Approximate values from a learned model for known or invented materials (not simulated directly)

Y2CoPtSi4 (Amm2) was studied in ML-DFT-r2SCAN, where its interband ε2 (1.25 eV) equals 18.0.
Sr₃V₂O₈(0001) on top of Si(111) was studied in ML-r²SCAN+rVV10 with HSE06 band edges, where its conduction offset (film less substrate) equals 2.54 eV.
Within ML-DFT-HSE06, SrSe2O5 (P21/c) is found to have an electronic polarisability of 12.4 Å³ per formula unit.
AlCuAgTi (F-43m, #216) was studied in ML-DFT-r2SCAN, where its cohesive energy with spin-orbit coupling equals 3.95 eV/atom.
Within ML-r²SCAN+rVV10, Y(0001) deposited on MoN(10−10) (remark: this method failed a lab check) is found to have a contact angle of 0 degrees.
Pd3AgMg (P-1) was studied in ML-DFT-r2SCAN, where its formation energy with spin-orbit coupling equals -0.38 eV/atom.
Tl₂Ti₂NF₇ (Cmc2₁, #36) was studied in ML-DFT-r2SCAN, where its isochoric specific heat at 298 K equals 0.392 J/(g K).
AlGe₂P (R3m, #160) was studied in ML-r²SCAN+rVV10 and r²SCAN, where its electron Frohlich coupling equals 0.072.
Within ML-DFT-r2SCAN, AlCa14Mg (P4/mmm) is found to have a mean interband ε2 from 800 to 2500 nm of 29.5.
In₆IrMg (P6/mmm, #191) was studied in ML-DFT-r2SCAN, where its plasmonic quality −ε1/ε2 at 633 nm equals 0.49.
Within ML-DFT-r2SCAN, Ga₄Ir₂TmAl (Amm2, #38) is found to have a density of 10.7 g/cm³.
Within ML-r²SCAN with HSE06 band edges, the point defect Mg_La in Y₇LaO₁₂ (C2/c, #15) (remark: further charges may be stable) is found to have a transition level below conduction band (0/-1) of 4.53 eV.
Within ML-DFT-r2SCAN, Sn₁₆PtCa₁₅O₄₈ (P1, #1) is found to have a Debye temperature of the mean phonon frequency of 651 K.
Within ML-r²SCAN with spin–orbit coupling, Ga₂Pt₂O₇ (Fd-3m, #227) is found to have a conduction spin splitting of 0.0 meV.
Within ML-r²SCAN+rVV10, Cu₃Au(111) deposited on Mo-terminated Mo₂B(001) (remark: this method failed a lab check) is found to have a contact angle of 0 degrees.
Within ML-DFT-r2SCAN, ScNd3Rh2 (P-3m1) is found to have a resistivity times mean free path of 21.3 ×10⁻¹⁶ Ω m².